Surrogate-model predictions

With ML-DFT-r2SCAN, we obtain for ErBi on top of InAs (110) an interface energy of -0.30 J/m².

Calculations on Y$_{2}$C (0001) on top of Ge (100) with ML-r²SCAN+rVV10 with HSE06 band edges (remark: this method failed a lab check) yield an electron barrier of 0.54 eV.

With ML-HSE06 with spin–orbit coupling, we obtain for the GaP$_{1-x}$Sb$_{x}$ (x = 0.8125)/In$_{x}$Al$_{1-x}$P (x = 0.25) heterojunction, strained to GaAs (001) (remark: this method failed a lab check) a hole barrier from the first layer into the second of 1.73 eV.

Calculations on SrMg$_{2}$As$_{2}$ (10$\bar{1}$1) on K$_{2}$HgO$_{2}$ (001) with ML-r²SCAN+rVV10 (remark: this method failed a lab check) yield a work of separation of 0.60 J/m².

Calculations on one arsenic and one chromium atom with their lattice sites swapped in Cr$_{3}$Ni$_{3}$As$_{7}$ [P4/m, tetragonal] (charge: 0) with ML-DFT-r2SCAN yield an energy to exchange two nearby atoms of 2.66 eV.

Calculations on a-Si$_{0.71}$Y$_{0.25}$Mg$_{0.04}$O$_{0.319}$N$_{1.011}$ with ML-r²SCAN+rVV10 (remark: a learned potential made the glass) yield a Young's modulus of 170 GPa.

Calculations on amorphous 78SiO$_{2}$–18.9Ta$_{2}$O$_{5}$–3Al$_{2}$O$_{3}$ (mol%) with ML-r²SCAN+rVV10 (remark: a learned potential made the glass) yield a formation energy of -2.97 eV/atom.

With an ML model of a dielectric-dependent hybrid with spin–orbit coupling, we obtain for the β-Al$_{0.5}$In$_{0.25}$Ga$_{1.25}$O$_{3}$/β-Al$_{1.25}$In$_{0.5}$Ga$_{0.25}$O$_{3}$ heterojunction, strained to β-Al$_{0.75}$In$_{0.25}$GaO$_{3}$ (010) (remark: this method failed a lab check) an electron barrier from the first layer into the second of 0.17 eV.

Calculations on the NiAl (110)–PbWO$_{4}$ (101) interface with ML-r²SCAN+rVV10 with HSE06 band edges yield an electron barrier of 1.74 eV.

Calculations on amorphous Al32Si29W27Sr12 oxide with ML-r²SCAN with HSE06's shift (remark: a learned potential made the glass; this method failed a lab check) yield a predicted Tauc gap of 4.64 eV.

With ML-r²SCAN+rVV10, we obtain for W6B2Se6S9 [P31m] an energy of formation of -0.70 eV/atom.

With ML-r²SCAN+rVV10, we obtain for C14H14BN4S2 [P21/c] a mean electron mass of 6.5 m_e.

With ML-r²SCAN+rVV10, we obtain for a-Sb$_{40}$S$_{23}$Se$_{37}$ (remark: a learned potential made the glass) a Young's modulus of 19.3 GPa.

With ML-DFT-r2SCAN, we obtain for YPd4Zn2Al [Amm2] a predicted band gap of 0.00 eV.

With ML-r²SCAN+rVV10 with HSE06 band edges, we obtain for a BiInO$_{3}$ (010)/TaS$_{2}$ (0001) junction a valence offset (film less substrate) of -0.57 eV.

With ML-r²SCAN+rVV10, we obtain for Y$_{6}$MnBi$_{2}$ [P$\bar{6}$2m, hexagonal] a shear modulus of 36.2 GPa.

With ML-r²SCAN with HSE06's shift, we obtain for amorphous 76TiO$_{2}$-18GeO$_{2}$-6SiO$_{2}$ (mol%) (remark: a learned potential made the glass; this method failed a lab check) a predicted Tauc gap of 4.15 eV.

Calculations on YGa$_{6}$ on top of Si (110), with interfacial Bi with ML-DFT-r2SCAN yield an interface energy of 0.69 J/m².

With ML-DFT-r2SCAN, we obtain for Au9Cl9Cs2Rb12Te [Fm-3m] an electronic permittivity by r2SCAN of 3.22.

With ML-r²SCAN+rVV10, we obtain for a-Mg$_{0.72}$Li$_{0.18}$B$_{0.1}$O$_{0.412}$N$_{0.365}$ (remark: a learned potential made the glass) a density of 2.64 g/cm³.

With ML-r²SCAN+rVV10, we obtain for Sb$_{2}$PdSe$_{6}$ (2L) (remark: this method failed a lab check) a work of separation of 0.327 J/m².

With ML-r²SCAN+rVV10, we obtain for amorphous 67SiO$_{2}$–26CaO–7WO$_{3}$ (mol%) (remark: a learned potential made the glass) a formation energy of -3.01 eV/atom.

Calculations on Mn$_{8}$Ni [I4/mmm, tetragonal] with ML-DFT-r2SCAN yield an energy of formation of -0.03 eV/atom.

Calculations on scandium in ruthenium at 750 K with ML-DFT-r2SCAN yield a free energy of segregation to grain boundaries of -0.55 eV.